Machine-learning estimates, not calculations

When face-centered cubic Pt(110) on a tetragonal Nb5Te4(110) substrate is calculated with estimated r2SCAN+rVV10, the ideal work of separation (W_sep) is 2.48 J/m².